Calculated results with some random noise added

{"formula": "zinc-blende GaSb", "case": "substitutional Ga on the Sb sublattice", "xc": "approximate HSE06", "remark": "Ga_Sb(-1) may not be converged", "transition level above valence band (-1/-2) [eV]": 0.49}
{"formula": "4H-SiC", "case": "single B atom replacing C with one S atom in place of a host C atom as its nearest neighbour", "xc": "approximate HSE06", "binding energy associated with B_C(-1) + S_C(+1) → B_C–S_C(0) [eV]": 0.34}
{"formula": "wurtzite ZnO", "sg": "P63mc", "case": "Li_Zn-V_Zn complex", "xc": "approximate HSE06", "thermodynamic -2/-3 level above the valence band [eV]": 2.1}
{"formula": "zinc-blende GaAs", "sg": "F-43m", "case": "complex of silicon replacing a gallium atom and a vacancy on the arsenic site", "xc": "approximate HSE06", "remark": "Si_Ga–v_As can rearrange into a lower defect; v_As can rearrange into a lower defect", "binding energy (attraction positive) for Si_Ga(+1) + v_As(-1) → Si_Ga–v_As(0) [eV]": 0.61}
{"formula": "quartz-type GeO2", "case": "complex of yttrium at a germanium site and an Y_Ge substitution", "xc": "approximate HSE06", "remark": "Y_Ge–Y_Ge(-2) has rearranged away from the named sites; Y_Ge can rearrange into a lower defect", "pair binding energy (Y_Ge(-1) + Y_Ge(-1) → Y_Ge–Y_Ge(-2)) [eV]": 0.28}
{"formula": "HfSiO4", "sg": "I41/amd", "case": "single H interstitial directly beside N substituting for O", "xc": "approximate HSE06", "remark": "N_O–H_i(+6) may not be converged; the host may rearrange around N_O–H_i(+6); N_O(+5) may not be converged; the host may rearrange around N_O(+5)", "binding energy for N_O(+5) + H_i(+1) → N_O–H_i(+6) [eV]": -0.72}
{"formula": "theta-Al2O3", "sg": "C2/m", "case": "Ga_Al-V_Al complex", "xc": "approximate HSE06", "E(0/-1) − E_VBM [eV]": 0.79}
{"formula": "m-ZrO2", "case": "nitrogen at an oxygen site beside nitrogen at an oxygen site", "xc": "approximate HSE06", "complex binding energy for total charge +2 [eV]": 3.57}
{"formula": "wurtzite BeO", "sg": "P63mc", "case": "complex of fluorine replacing an oxygen atom and a hydrogen interstitial", "xc": "approximate HSE06", "remark": "some electrons of F_O–H_i(-4) may be the host's own; F_O–H_i(-4) may not be converged; some electrons of F_O(-3) may be the host's own", "binding energy (positive if they attract) (F_O(-3) + H_i(-1) → F_O–H_i(-4)) [eV]": -0.32}
{"formula": "hexagonal La2O3", "case": "first-neighbour pair formed by one N atom in place of a host O atom and the Sr_La substitutional defect", "xc": "approximate HSE06", "remark": "the host may rearrange around N_O–Sr_La(+4); N_O–Sr_La(+4) may not be converged", "+4/+3 level, VBM-referenced [eV]": 1.46}
{"formula": "Si2N2O", "sg": "Cmc21", "case": "H_i interstitial beside the O vacancy", "xc": "approximate HSE06", "remark": "the atom fills the vacancy", "binding energy of the pair in charge state +1 [eV]": 1.03}
{"formula": "InGaZnO4", "case": "diffusing Ti interstitials with charge +4, ordered crystalline", "xc": "approximate r2SCAN", "remark": "In r2SCAN a form with the displaced host atom further from the guest, or the host further rearranged, lies up to 0.9 eV below the lowest compact form", "migration barrier (along [0 1 0]) [eV]": 1.77}
{"formula": "Hf0.5Zr0.5O2 in hafnia's polar orthorhombic form, with Hf and Zr in alternate (001) planes", "case": "Y in place of one Zr atom beside a C atom occupying an O site", "xc": "approximate HSE06", "binding energy of the pair in charge state +2 [eV]": 0.47}
{"formula": "zinc-blende GaP", "case": "Te_P-Zn_Ga complex", "xc": "approximate HSE06", "binding energy (positive if they attract) (Fermi level at mid-gap) [eV]": 0.69}
{"formula": "wurtzite GaN", "sg": "P63mc", "case": "1NN complex of Al on the Ga sublattice with F on the N sublattice", "xc": "approximate HSE06", "binding energy with pair and constituents neutral [eV]": 0.62}
{"formula": "BN", "sg": "F-43m", "case": "Br migration by the interstitial mechanism, zinc-blende, charge +1", "xc": "approximate r2SCAN", "migration barrier (in all three dimensions) [eV]": 5.83}
{"formula": "w-AlN", "case": "1NN complex of substitutional Li on the Al site with one Ca atom in place of a host Al atom", "xc": "approximate HSE06", "remark": "the host may rearrange around Ca_Al–Li_Al(+1)", "binding energy associated with Ca_Al(0) + Li_Al(+1) → Ca_Al–Li_Al(+1) [eV]": 1.76}
{"formula": "rhombohedral LiTaO3", "case": "+3 state of the interstitial B atom", "xc": "approximate r2SCAN", "energy barrier for diffusion (excluding formation) (along [1 2 -1]) [eV]": 1.65}
{"formula": "rhombohedral LaAlO3", "case": "F on O's site next to Mg on Al's site", "xc": "approximate HSE06", "ε(+1/0) − E_V [eV]": 0.29}
{"formula": "garnet Y3Al5O12", "case": "diffusing S interstitials [+2]", "xc": "approximate r2SCAN", "migration barrier (in all three dimensions) [eV]": 1.32}
{"formula": "monoclinic HfO2", "case": "Ca on Hf's site next to Ca on Hf's site", "xc": "approximate HSE06", "binding energy (positive if they attract) (Ca_Hf(-2) + Ca_Hf(-2) → Ca_Hf–Ca_Hf(-4)) [eV]": -1.05}
{"formula": "diamond-cubic Ge", "sg": "Fd-3m", "case": "complex of F at an interstitial site and a vacant Ge site at nearest-neighbour separation", "xc": "approximate HSE06", "ε(-1/-2) above the valence band maximum [eV]": 0.65}
{"formula": "bixbyite Y2O3", "case": "N at a site normally held by O next to substitutional N on the O site", "xc": "approximate HSE06", "pair binding energy at total charge +2 [eV]": 4.42}
{"formula": "β-Si3N4", "case": "interstitially diffusing O [-2]", "xc": "approximate HSE06", "migration barrier (along [0 0 1]) [eV]": 0.14}
{"formula": "bixbyite In2O3", "case": "W substituting for In adjacent to the H interstitial", "xc": "approximate HSE06", "energy lowering upon pairing, W_In(+3) + H_i(+1) → W_In–H_i(+4) [eV]": -0.91}
{"formula": "zinc-blende AlAs", "case": "complex of a Te atom occupying an As site and Te in place of one As atom", "xc": "approximate HSE06", "remark": "the host may rearrange around Te_As–Te_As(0)", "binding energy associated with Te_As(+1) + Te_As(+1) + 2 e⁻ → Te_As–Te_As(0) [eV]": -0.35}
{"formula": "zinc-blende ZnTe", "case": "Na_int [+1]", "xc": "approximate r2SCAN", "diffusion barrier (in all three dimensions) [eV]": 0.38}
{"formula": "CaF2", "sg": "Fm-3m", "case": "0 state of Si substituting Ca and migrating via a Ca vacancy, fluorite-type", "xc": "approximate HSE06", "rate-limiting migration barrier (in all three dimensions) [eV]": 1.49}
{"formula": "C", "case": "Sn_C + V_C complex [-2], diamond-cubic", "xc": "approximate r2SCAN", "remark": "r2SCAN's barrier changed by -0.90 eV from the smaller supercell to the larger, so it may not be converged in the cell's size", "migration energy (in all three dimensions) [eV]": 9.62}
{"formula": "beta-Ga2O3", "sg": "C2/m", "case": "Al on the Ga sublattice in the first coordination shell of the Zn_Ga substitutional defect", "xc": "approximate HSE06", "binding energy (Fermi level at the conduction band's bottom) [eV]": 0.05}
{"formula": "BAs", "sg": "F-43m", "case": "Ru migration by the interstitial mechanism, zinc-blende, charge 0, unpaired electrons: 2", "xc": "approximate r2SCAN", "migration barrier (in all three dimensions) [eV]": 1.95}
{"formula": "silicon", "case": "complex of gallium replacing a silicon atom and an antimony atom occupying a silicon site", "xc": "approximate HSE06", "binding energy (positive if they attract) (between neutral defects) [eV]": 1.76}